Surrogate-model predictions

Compound  Space group  Case  Functional  Remark  Result
AlN  -  oxygen-iron pair (Oᵢ–Feᵢ)  ML-predicted hybrid DFT (HSE06)  shallow levels aren't counted  (0/+1) thermodynamic transition level above the valence band edge 2.52 eV
HfZrO4  Pc  Fe migration by the interstitial mechanism, ordered ferroelectric, charge +3  estimated DFT (r2SCAN)  -  migration barrier 2.52 eV
tetragonal ZrO₂  -  diffusion of interstitial molybdenum, net charge 0  ML-predicted hybrid DFT (HSE06)  -  migration barrier 1.84 eV
β-Ga₂O₃  C2/m  magnesium-lanthanum pair (Mg_{Ga}–La_{Ga})  ML-estimated hybrid DFT (HSE06)  -  binding energy of the complex (La_{Ga}⁺¹ + Mg_{Ga}⁰ → (La_{Ga}–Mg_{Ga})⁺¹, energy released on pairing) 0.46 eV
zinc-blende InP  F-43m  F on P's site next to Mg on In's site  ML-hybrid DFT (HSE06)  -  binding energy of the complex (F_{P}⁰ + Mg_{In}⁻¹ → (F_{P}–Mg_{In})⁻¹, energy released on pairing) 0.69 eV
BN  F4̄3m  lanthanum-chlorine pair (La_{B}–Cl_{N})  ML-hybrid DFT (HSE06)  -  binding energy of the complex (neutral pair from neutral constituents, energy released on pairing) 1.19 eV
SiGe  F-43m  Co migration by the interstitial mechanism, ordered zinc-blende, charge +1  ML-DFT (r2SCAN)  -  migration barrier 0.59 eV
2H-WS2  P63/mmc  Sc on W's site next to interstitial Li  ML-predicted hybrid DFT (HSE06)  -  binding energy of the complex (Sc_{W}⁻¹ + Liᵢ⁺¹ → (Sc_{W}–Liᵢ)⁰, energy released on pairing) 0.62 eV
orthorhombic YF₃  -  diffusion of interstitial scandium, triply positive  ML-hybrid DFT (HSE06)  -  migration barrier 1.99 eV
CuAu-I ordered InGaAs2  P-4m2  Be on Ga's site next to W on Ga's site, an ordered alloy  ML-hybrid DFT (HSE06)  shallow levels aren't counted  (0/+1) thermodynamic transition level below the conduction band edge 0.16 eV
Ge  -  cobalt-antimony pair (Coᵢ–Sb_{Ge})  ML-predicted hybrid DFT (HSE06)  -  binding energy of the complex (Sb_{Ge}⁺¹ + Coᵢ⁺¹ → (Sb_{Ge}–Coᵢ)⁺², energy released on pairing) -0.35 eV
4H-SiC  -  vacancy-assisted diffusion of substitutional potassium on silicon sites, singly negative  ML-predicted DFT (r2SCAN)  -  migration barrier 4.26 eV